Task: estimate the ML-DD-RSH-CAM result for MgGa4S7 (F-43m, no. 216).
Answer: predicted VBM–CBM gap 2.9 eV

Q: What does ML-HSE06 give for Ta3MoSi6O18 (P3)?
A: The predicted VBM–CBM gap is 1.3 eV.

Q: What does ML-HSE06 give for C24H24P2O2 (P-1, no. 2)?
A: The predicted VBM–CBM gap is 4.0 eV.

Task: estimate the ML-HSE06 result for ThOs3O8 (R-3m, no. 166).
Answer: predicted VBM–CBM gap 0.7 eV

Q: What does ML-HSE06 give for AgPd(BF4)2 (C2/m, no. 12)?
A: The predicted VBM–CBM gap is 2.7 eV.

Q: What does ML-HSE06 with spin-orbit coupling give for WZrO5 (Pnma, no. 62)?
A: The predicted VBM–CBM gap is 4.2 eV.

Task: estimate the ML-GW (G0W0@r2SCAN) result for HfGe2Cl2F8 (P4/mmm, no. 123).
Answer: predicted VBM–CBM gap 6.7 eV

Task: estimate the ML-HSE06 result for BaCu(SO3)2 (Pmn21, no. 31).
Answer: predicted VBM–CBM gap 3.3 eV

Q: What does ML-HSEsol give for Ba2TaP2 (C2/m, no. 12)?
A: The predicted VBM–CBM gap is 0.0 eV.

Task: estimate the ML-HSE06 result for KGa12CoNiSe4 (P1, no. 1).
Answer: predicted VBM–CBM gap 0.0 eV

Q: What does ML-HSE06 give for C8H4S8Pb2 (P-1, no. 2)?
A: The predicted VBM–CBM gap is 2.6 eV.

Q: What does ML-HSE06 give for AgGePH3Cl3 (Cc, no. 9)?
A: The predicted VBM–CBM gap is 3.4 eV.

Task: estimate the ML-DD-r2SCANH with spin-orbit coupling result for Be7Al8ReSi8N24 (P1, no. 1).
Answer: predicted VBM–CBM gap 2.7 eV

Task: estimate the ML-HSE06 result for K14As15Pd7RhS36 (P-1, no. 2).
Answer: predicted VBM–CBM gap 2.2 eV

Task: estimate the ML-HSE06 result for RePaP2N6 (C2/c, no. 15).
Answer: predicted VBM–CBM gap 1.5 eV

Task: estimate the ML-HSE06 result for Cs2MgSnTe4 (I-42m, no. 121).
Answer: predicted VBM–CBM gap 1.8 eV

Task: estimate the ML-HSE06 result for C10H6B2N4F4 (C2/m, no. 12).
Answer: predicted VBM–CBM gap 4.0 eV

Task: estimate the ML-HSE06 result for RbBe2PaO5 (Immm, no. 71).
Answer: predicted VBM–CBM gap 5.0 eV

Q: What does ML-HSE06 give for Ba2Ti3Ru4O18 (P21/c, no. 14)?
A: The predicted VBM–CBM gap is 1.8 eV.

Q: What does ML-HSE06 give for Hf5Na2H4 (I4/mmm, no. 139)?
A: The predicted VBM–CBM gap is 0.0 eV.

Q: What does ML-HSE06 give for Ba16Ga3FeO24 (P4/mmm)?
A: The predicted VBM–CBM gap is 1.0 eV.

Task: estimate the ML-HSEsol result for Ti2Bi6W2C6O31 (C2/m, no. 12).
Answer: predicted VBM–CBM gap 3.7 eV

Task: estimate the ML-HSE06 result for Cs2MnIr2S6 (C2/m, no. 12).
Answer: predicted VBM–CBM gap 1.1 eV

Task: estimate the ML-HSE06 result for CuCrTeS6 (P-3m1).
Answer: predicted VBM–CBM gap 0.0 eV

Task: estimate the ML-HSE06 result for Ba23MnSi8O40 (P4, no. 75).
Answer: predicted VBM–CBM gap 4.0 eV

Task: estimate the ML-HSE06 result for Sc2Ge2TeF13 (P21/c, no. 14).
Answer: predicted VBM–CBM gap 1.9 eV

Q: What does ML-HSE06 give for Ba3MgMnCoF13 (P21/m, no. 11)?
A: The predicted VBM–CBM gap is 2.7 eV.

Task: estimate the ML-HSE06 result for ScLa3O6 (Ibam).
Answer: predicted VBM–CBM gap 4.8 eV

Q: What does ML-HSE06 give for Ba5Gd8Ni4O21 (P-4, no. 81)?
A: The predicted VBM–CBM gap is 3.6 eV.

Q: What does ML-HSE06 give for Cs2IF7 (P6/mmm, no. 191)?
A: The predicted VBM–CBM gap is 5.1 eV.

Task: estimate the ML-HSE06 result for TcNi3Mo7Se12S16 (Amm2).
Answer: predicted VBM–CBM gap 0.4 eV

Q: What does an ML model of an optimally tuned hybrid with spin-orbit coupling give for CoAlCr4S8 (F-43m, no. 216)?
A: The predicted VBM–CBM gap is 1.4 eV.